Machine-learning estimates, not calculations

{"compound": "Ag2ZnSnS4(001) (I-42m) covered by ZrGe2(010) (Cmcm)", "method": "surrogate r2SCAN+rVV10", "remark": "this method failed a lab check: work of separation", "ideal work of separation (W_sep) [J m-2]": 1.59}
{"compound": "TiN(100) (Fm-3m) covered by Ba3SnO(100) (Pm-3m)", "method": "surrogate r2SCAN+rVV10", "ideal work of separation (W_sep) [J m-2]": 1}
{"compound": "Sn(101) (I41/amd) covered by Ru2B3(10-11) (P63/mmc)", "method": "surrogate r2SCAN+rVV10", "ideal work of separation (W_sep) [J m-2]": 2.44}
{"compound": "SrF2(111) (Fm-3m) covered by Zr5Al3C(0001) (P63/mcm)", "method": "surrogate r2SCAN+rVV10", "remark": "this method failed a lab check: work of separation", "ideal work of separation (W_sep) [J m-2]": 0.84}
{"compound": "BaO(100) (Fm-3m) covered by SrPd2(111) (Fd-3m)", "method": "surrogate r2SCAN+rVV10", "remark": "this method failed a lab check: work of separation", "ideal work of separation (W_sep) [J m-2]": 0.83}
{"compound": "Pd(001) on SiO2(100) (rutile structure)", "method": "surrogate r2SCAN+rVV10", "remark": "this method failed a lab check: a work of adhesion's change between two substrates", "separation work [J m-2]": 0.52}
{"compound": "CaCd2P2(0001) (P-3m1) covered by TbZn(100) (Pm-3m)", "method": "surrogate r2SCAN+rVV10", "remark": "this method failed a lab check: work of separation", "ideal work of separation (W_sep) [J m-2]": 1.89}
{"compound": "Co2MnGa(110) (Fm-3m) covered by Fe3Al(110) (Fm-3m)", "method": "surrogate r2SCAN+rVV10", "ideal work of separation (W_sep) [J m-2]": 5.32}